Crystal, Symmetry, System, Functional, Remark, Result
AlPd5Mn2, Cmmm, (111) face, ML-DFT (r2SCAN), -, work function Φ 4.42 eV
Ga2TeS2, I4_1md, (111) face, ML-DFT (r2SCAN), -, valence band maximum below the vacuum level 5.69 eV
film of crystalline HfZrN2 on a-ZrO2, -, -, ML-DFT (r2SCAN), a learned potential made the glass, unrelaxed work of separation 2.41 J/m2
F-43m BAs(111)B on R3m InSe(0001), -, -, ML-r²SCAN+rVV10 with HSE06 band edges, -, valence band offset ΔEv (positive if lower in the substrate) 0.55 eV